# Learned estimates of DFT results for real and hypothetical materials

Sr2PtAg3Sn4 (space group P-4m2, no. 115), neutral Sr vacancy, Sr-rich
functional: ML-DFT (r2SCAN)
defect formation enthalpy ΔH_f: 3.53 eV

W2Se3S (space group C2), neutral S vacancy, S-rich
functional: ML-r2SCAN+rVV10
defect formation enthalpy ΔH_f: 3.44 eV

PbSnSe2 (space group R3m, no. 160), neutral Sn vacancy, Sn-rich
functional: ML-r2SCAN+rVV10
defect formation enthalpy ΔH_f: 0.54 eV

Cu2MnGeTe2Se2 (space group C2, no. 5), neutral Se vacancy, Se-rich
functional: ML-r2SCAN+rVV10
defect formation enthalpy ΔH_f: 2.24 eV

KRbSe (space group P6_3/mmc, no. 194), neutral Rb vacancy, Rb-rich
functional: ML-r2SCAN+rVV10
defect formation enthalpy ΔH_f: 2.73 eV

Cu3P2O8 (space group P2_1/c, no. 14), neutral Cu vacancy, Cu-rich
functional: ML-DFT (r2SCAN)
defect formation enthalpy ΔH_f: 3.53 eV

ZrTlMgN (space group P-3m1, no. 164), neutral N vacancy, N-rich
functional: ML-DFT (r2SCAN)
defect formation enthalpy ΔH_f: 4.07 eV

KNa6Li2Ta3O12 (space group P222, no. 16), neutral O vacancy, O-rich
functional: ML-r2SCAN+rVV10
defect formation enthalpy ΔH_f: 6.21 eV

MgZn4S5 (space group R3m), neutral Zn vacancy, Zn-rich
functional: ML-r2SCAN+rVV10
defect formation enthalpy ΔH_f: 4.62 eV

Sr3Ga2O6 (space group I4/mmm, no. 139), neutral O vacancy, O-rich
functional: ML-DFT (r2SCAN)
defect formation enthalpy ΔH_f: 4.64 eV

AgBiSe2 (space group I-42d), neutral Bi vacancy, Bi-rich
functional: ML-DFT (r2SCAN)
defect formation enthalpy ΔH_f: 1.91 eV

Sc5TiAl4 (space group P2/m, no. 10), neutral Ti vacancy, Ti-rich
functional: ML-DFT (r2SCAN)
defect formation enthalpy ΔH_f: 1.23 eV

Mn(SO4)2 (space group P-3, no. 147), neutral Mn vacancy, Mn-rich
functional: ML-DFT (r2SCAN)
defect formation enthalpy ΔH_f: 11.56 eV

Ba2Sr6HoS9 (space group P-31m, no. 162), neutral S vacancy, S-rich
functional: ML-r2SCAN+rVV10
defect formation enthalpy ΔH_f: 5.47 eV

RuSn2 (space group Cmce), neutral Sn vacancy, Sn-rich
functional: ML-DFT (LDA)
defect formation enthalpy ΔH_f: 2.18 eV

GaWO3(OH)3 (space group P6_3, no. 173), neutral O vacancy, O-rich
functional: ML-DFT (r2SCAN)
defect formation enthalpy ΔH_f: 3.96 eV

ScN (space group Fm-3m, no. 225), neutral N vacancy, N-rich
functional: ML-DFT (r2SCAN)
defect formation enthalpy ΔH_f: 3.18 eV

PbTi2O6 (space group C2/m, no. 12), neutral Pb vacancy, Pb-rich
functional: ML-DFT (r2SCAN)
defect formation enthalpy ΔH_f: 6.82 eV

Mo3Au4Ge2 (space group C2, no. 5), neutral Mo vacancy, Mo-rich
functional: ML-DFT (r2SCAN)
defect formation enthalpy ΔH_f: 0.94 eV

Ge2SeS3 (space group Cm), neutral Se vacancy, Se-rich
functional: ML-r2SCAN+rVV10
defect formation enthalpy ΔH_f: 1.49 eV

Cu2TaO4 (space group P-1), neutral O vacancy, O-rich
functional: ML-DFT (r2SCAN)
defect formation enthalpy ΔH_f: 3.64 eV

TaMo7N12 (space group Cm, no. 8), neutral N vacancy, N-rich
functional: ML-DFT (r2SCAN)
defect formation enthalpy ΔH_f: 1.11 eV

Ca3Ga3N5 (space group P-1, no. 2), neutral N vacancy, N-rich
functional: ML-DFT (r2SCAN)
defect formation enthalpy ΔH_f: 2.55 eV

NbPo2 (space group P-3m1, no. 164), neutral Nb vacancy, Nb-rich
functional: ML-r2SCAN+rVV10
defect formation enthalpy ΔH_f: 1.60 eV